Estimated by a model fitted to DFT

| Crystal | Symmetry | Case | Method | Remark | Result |
|---|---|---|---|---|---|
| h-BN | - | oxygen–chlorine defect pair (O_N–Cl_i) | estimated HSE | shallow levels aren't counted | charge-state transition level (+2/+1) referenced to the VBM 1.17 eV |
| alpha-quartz SiO2 | - | aluminum–silicon defect pair (Al_Si–Si_O) | surrogate HSE | shallow levels aren't counted | charge-state transition level (+4/+3) referenced to the VBM 0.99 eV |
| 4H-SiC | P63mc | Al on C's site next to Ba on Si's site | surrogate HSE | shallow levels aren't counted | charge-state transition level (+2/+1) referenced to the VBM 0.45 eV |
| anatase (TiO2) | - | indium–niobium defect pair (In_Ti–Nb_Ti) | ML-HSE | shallow levels aren't counted | charge-state transition level (+2/+1) referenced to the VBM 0.62 eV |
| hexagonal GaN | - | indium–sodium defect pair (In_Ga–Na_Ga) | ML-predicted HSE | shallow levels aren't counted | charge-state transition level (+1/0) referenced to the VBM 0.11 eV |
| CaF2 | Fm-3m | magnesium–nickel defect pair (Mg_Ca–Ni_i) | estimated HSE | shallow levels aren't counted | charge-state transition level (+2/+1) referenced to the VBM 3.57 eV |
| wurtzite BeO | P63mc | As on O's site next to interstitial Na | ML-predicted HSE | shallow levels aren't counted | charge-state transition level (+3/+2) referenced to the VBM 0.88 eV |
| baddeleyite (ZrO2) | - | aluminum–zinc defect pair (Al_Zr–Zn_Zr) | ML-estimated HSE | shallow levels aren't counted | charge-state transition level (0/-1) referenced to the VBM 1.04 eV |
| ordered Hf0.5Zr0.5O2 | Pc | aluminum–phosphorus defect pair (Al_Zr–P_Zr), ordered alloy | estimated HSE | shallow levels aren't counted | charge-state transition level (-2/-4) referenced to the VBM 5.07 eV |
| HfO2 | Pca21 | lutetium–cobalt defect pair (Lu_Hf–Co_i) | surrogate HSE | shallow levels aren't counted | charge-state transition level (-3/-4) referenced to the VBM 5.97 eV |
| zircon (ZrSiO4) | - | lithium–phosphorus defect pair (Li_Si–P_Si) | ML-estimated HSE | shallow levels aren't counted | charge-state transition level (-2/-4) referenced to the VBM 6.34 eV |
| tungstenite (WS2) | P63/mmc | lanthanum–chlorine defect pair (La_W–Cl_i) | ML-estimated HSE | shallow levels aren't counted | charge-state transition level (+1/0) referenced to the VBM 0.01 eV |
| wurtzite AlN | P63mc | Al on N's site next to interstitial Cl | ML-estimated HSE | shallow levels aren't counted | charge-state transition level (-1/-2) referenced to the VBM 4.9 eV |
| rutile GeO2 | P42/mnm | interstitial C next to interstitial Co | ML-HSE | shallow levels aren't counted | charge-state transition level (+4/+3) referenced to the VBM 1.08 eV |
| rutile SnO2 | - | magnesium–nitrogen defect pair (Mg_Sn–N_O) | ML-predicted HSE | shallow levels aren't counted | charge-state transition level (+2/+1) referenced to the VBM 1.53 eV |
| 2H-MoS2 | - | boron–bromine defect pair (B_Mo–Br_S) | ML-predicted HSE | shallow levels aren't counted | charge-state transition level (0/-1) referenced to the VBM 0.25 eV |
| diamond (C) | - | silicon–tin defect pair (Si_C–Sn_C) | surrogate HSE | shallow levels aren't counted | charge-state transition level (+2/+1) referenced to the VBM 0.2 eV |
| cubic InP | F-43m | niobium–rhenium defect pair (Nb_In–Re_In) | surrogate HSE | shallow levels aren't counted | charge-state transition level (+2/+1) referenced to the VBM 0.79 eV |
| α-Al2O3 | - | fluorine–copper defect pair (F_O–Cu_i) | surrogate HSE | shallow levels aren't counted | charge-state transition level (0/-2) referenced to the VBM 7.57 eV |
| wurtzite ZnO | P63mc | interstitial Mn next to interstitial Zn | ML-HSE | shallow levels aren't counted | charge-state transition level (+3/+2) referenced to the VBM 1.04 eV |
| InGaZnO4 | P2/m | lithium–sodium defect pair (Li_Zn–Na_Zn), ordered alloy | ML-predicted HSE | shallow levels aren't counted | charge-state transition level (0/-1) referenced to the VBM 0.68 eV |
| zinc-blende GaAs | F-43m | In on Ga's site next to interstitial Mn | surrogate HSE | shallow levels aren't counted | charge-state transition level (+2/+1) referenced to the VBM 0.33 eV |
| HfSiO4 | I41/amd | tungsten–nickel defect pair (W_Si–Ni_i) | ML-predicted HSE | shallow levels aren't counted | charge-state transition level (+5/+4) referenced to the VBM 0.13 eV |
| rock-salt MgO | - | pair made of a substitutional sodium impurity at the magnesium site and a vanadium interstitial defect | ML-predicted HSE | shallow levels aren't counted | charge-state transition level (+1/0) referenced to the VBM 4.43 eV |
| beta-Si3N4 | P63/m | O on N's site next to Zr on Si's site | ML-predicted HSE | shallow levels aren't counted | charge-state transition level (+1/-1) referenced to the VBM 3.73 eV |
| ceria (CeO2) | - | sodium–strontium defect pair (Na_Ce–Sr_Ce) | ML-estimated HSE | shallow levels aren't counted | charge-state transition level (-2/-3) referenced to the VBM 1.27 eV |
| β-Ga2O3 | C2/m | indium–zinc defect pair (In_Ga–Zn_Ga) | ML-estimated HSE | shallow levels aren't counted | charge-state transition level (0/-1) referenced to the VBM 0.98 eV |